Provenance: each value below was estimated by a machine-learned model emulating the named method, and none was calculated or measured. Some random noise has been added.

The estimated HSE06 number for the binding energy (energy released when two neutral defects form a neutral pair) of SiGe, ordered as zinc blende (the real alloy is random) containing substitutional N on the Si site and an extra H atom between lattice sites as nearest neighbours is 1.98 eV.
The predicted work of separation for W(110) on Si-ended FeSi-type CoSi(111) with S at an areal density of 8.0 nm^-2 where the two meet (remark: this method has passed no lab check, and failed one on pairs that react), using estimated r2SCAN+rVV10, is 1.91 J/m².
The entry for an interface holding 5.8 atoms/nm² of O between Au(111) and rutile-type SnO2(110) (remark: this method failed a lab check: a work of adhesion's change between two substrates) records the estimated r2SCAN+rVV10 relaxed work of adhesion as 1.4 J/m2.
This section concerns an extra Cu atom between lattice sites in the interfacial region of Mg/Si(001) (remark: an idealized interface), whose segregation energy (energy change on moving the dopant from inside the semiconductor to its most stable interface site) in estimated r2SCAN is -1.43 eV.
This section concerns Zr at a site normally held by W adjacent to one O atom in place of a host S atom in monolayer WS2, whose neutral complex binding energy in estimated HSE06 is 0.78 eV.
For the 1NN complex of Cd occupying one Ge site with interstitial Pd in SiGe, we find the estimated HSE06 pair binding energy (neutral charge states, negative if unbound) to be 1.7 eV.
In estimated r2SCAN+rVV10, the work of separation associated with the interface between Sn(100) and C49-type HfSi2(111) containing H at a coverage of 1 ML (remark: this method has passed no lab check, and failed one on pairs that react) is 0.51 J/m².
The value we adopt for the estimated r2SCAN energy of segregation (dopant at the optimal interface site minus dopant in the semiconductor) of the CoSi2 (fluorite type)/Si(110) heterointerface hosting a substitutional Zn atom (remark: an idealized interface) is -1.48 eV.
This section concerns a dopant-vacancy complex of composition As2In2V in Si, whose total binding energy (fully separated minus clustered, neutral charge states throughout) in estimated HSE06 is 6.2 eV.
